Surrogate-model predictions

Calculations on the Ti2N(111)/LaVO4(010) interface with ML-predicted r2SCAN+rVV10 (remark: this method failed a lab check: work of separation) yield an interfacial work of separation of 2.53 J/m^2.
With ML-predicted r2SCAN+rVV10, we obtain for P4/nmm ZrSiS(001) on I4/mcm Mo2B(001) an interfacial work of separation of 2.88 J/m^2.
Calculations on the V3Sb(111)/AlB2-type YSi2(11-20) interface with ML-predicted r2SCAN+rVV10 yield an interfacial work of separation of 3.3 J/m^2.
With ML-predicted r2SCAN+rVV10, we obtain for Fm-3m LaBi(100) on Fm-3m MgO(100) (remark: this method failed a lab check: work of separation) an interfacial work of separation of 0.44 J/m^2.
With ML-predicted r2SCAN+rVV10, we obtain for the Pt3Ge(211)/Te2O5(001) interface (remark: this method failed a lab check: work of separation) an interfacial work of separation of 0.96 J/m^2.
With ML-predicted r2SCAN+rVV10, we obtain for the ScAl3(110)/Sr2TiO4(001) interface (remark: this method failed a lab check: work of separation) an interfacial work of separation of 1.76 J/m^2.
With ML-predicted r2SCAN+rVV10, we obtain for the TaO2(101)/Cu2GeTe3(121) interface an interfacial work of separation of 1.32 J/m^2.
With ML-predicted r2SCAN+rVV10, we obtain for the Sr(0001)/Pd3Sn(111) interface an interfacial work of separation of 2.17 J/m^2.
With ML-predicted r2SCAN+rVV10, we obtain for I4/mcm CuAl2(211) on Imma BaAg2(011) an interfacial work of separation of 1.6 J/m^2.
With ML-predicted r2SCAN+rVV10, we obtain for the Mo2GaC(10-10)/InS(010) interface (remark: this method failed a lab check: work of separation) an interfacial work of separation of 1.15 J/m^2.
Calculations on the Mg(10-11)/PtGeSe(010) interface with ML-predicted r2SCAN+rVV10 (remark: this method failed a lab check: work of separation) yield an interfacial work of separation of 1.7 J/m^2.
With ML-predicted r2SCAN+rVV10, we obtain for the Na(110)/LaCuOSe(102) interface (remark: this method failed a lab check: work of separation) an interfacial work of separation of 0.61 J/m^2.
With ML-predicted r2SCAN+rVV10, we obtain for the LaLuO3(001)/KrF2(112) interface an interfacial work of separation of 2.39 J/m^2.
With ML-predicted r2SCAN+rVV10, we obtain for P-421m BaS3(001) on Pmn21 AgCd2GaS4(100) an interfacial work of separation of 0.66 J/m^2.
Calculations on the Pd2Ge(10-10)/TaAs2(20-1) interface with ML-predicted r2SCAN+rVV10 yield an interfacial work of separation of 2.32 J/m^2.
Calculations on F-43m GaP(111)A on P41212 TeO2(110) with ML-predicted r2SCAN+rVV10 yield an interfacial work of separation of 1.07 J/m^2.
Calculations on the Pb(110)/Pd5B2(201) interface with ML-predicted r2SCAN+rVV10 yield an interfacial work of separation of 2.25 J/m^2.
With ML-predicted r2SCAN+rVV10, we obtain for P4/mmm CuAu(110) on Fm-3m RbF(100) (remark: this method failed a lab check: work of separation) an interfacial work of separation of 0.37 J/m^2.
With ML-predicted r2SCAN+rVV10, we obtain for the TaN(11-20) [P-62m]/TiAl3(101) interface an interfacial work of separation of 3.27 J/m^2.
With ML-predicted r2SCAN+rVV10, we obtain for the FeNi3(110)/HgF2(111) interface (remark: this method failed a lab check: work of separation) an interfacial work of separation of 2.57 J/m^2.
Calculations on Pd(111)/Bi2O3(010) with ML-predicted r2SCAN+rVV10 (remark: this method failed a lab check: a work of adhesion's change between two substrates) yield an interfacial work of separation of 1.03 J/m^2.
Calculations on C2/m CuAl(10-1) on R3m KBrO3(11-20) with ML-predicted r2SCAN+rVV10 (remark: this method failed a lab check: work of separation) yield an interfacial work of separation of 4.03 J/m^2.
Calculations on P-6m2 ZrTe(10-10) on Immm CsS(101) with ML-predicted r2SCAN+rVV10 (remark: this method failed a lab check: work of separation) yield an interfacial work of separation of 0.27 J/m^2.
With ML-predicted r2SCAN+rVV10, we obtain for the KInTe2(110)/CdCN2(11-20) interface an interfacial work of separation of 0.82 J/m^2.